Estimated by a model fitted to DFT

Crystal	Theory	Remark	Work of separation [J/m²]
Hf<sub>2</sub>S(10-12) deposited on HoN(100)	ML-predicted r2SCAN+rVV10	this method failed a lab check: work of separation	2.74
Pd<sub>2</sub>Si(10-10) deposited on LuN(100)	ML-predicted r2SCAN+rVV10	this method failed a lab check: work of separation	2.45
MnO<sub>2</sub>(110) deposited on CuInSe<sub>2</sub>(101)	ML-predicted r2SCAN+rVV10	-	1.17
VTc(100) deposited on CaNb<sub>2</sub>O<sub>4</sub>(010)	ML-predicted r2SCAN+rVV10	this method failed a lab check: work of separation	1.19
I4/m Ti5Se4(110)/Fm-3m Tl2PtCl6(100)	ML-predicted r2SCAN+rVV10	this method failed a lab check: work of separation	0.56
SiC(111)B [F-43m] deposited on AlN(0001)B	ML-predicted r2SCAN+rVV10	-	3.44
Rb<sub>2</sub>SnCl<sub>6</sub>(111) deposited on RbTmO<sub>2</sub>(0001)	ML-predicted r2SCAN+rVV10	-	0.32
I4/mcm Mo2B(101) on P3121 Te(10-10)	ML-predicted r2SCAN+rVV10	this method failed a lab check: work of separation	2.85
InNbO<sub>4</sub>(110) deposited on TeO<sub>3</sub>(01-12)	ML-predicted r2SCAN+rVV10	-	1.58
Nb(110) on an Y-terminated YB<sub>2</sub>(11−21) substrate	ML-predicted r2SCAN+rVV10	this method has passed no lab check, and failed one on pairs that react	2.2
IrGe(001) deposited on PdHg(111)	ML-predicted r2SCAN+rVV10	-	2.43
LaS(100) deposited on CdTe(100)	ML-predicted r2SCAN+rVV10	this method failed a lab check: work of separation	0.88